ML estimates for known or invented materials (not calculations):

At the ML-DD-RSH-CAM level, Bi_Pb in palmierite (potassium lead sulfate) (remark: further charges may be stable) shows a trap depth Ec − Et (0/-) of 1.92 eV. At the ML-DD-RSH-CAM level, Vac_P in orthorhombic AgPTe (Pnma) (remark: further charges may be stable) shows a trap depth Ec − Et (0/-) of 0.20 eV. According to ML-HSE, F_O in cubic Sr(NO₃)₂ (strontium nitrate) (Pa3̄) (remark: further charges may be stable) has a trap depth Ec − Et (0/-) of 2.90 eV. At the ML-r2SCAN with HSE06 band edges level, V on Al's site in Al2AsP (P-4m2) (remark: further charges may be stable) shows a trap depth Ec − Et (0/-) of 0.12 eV.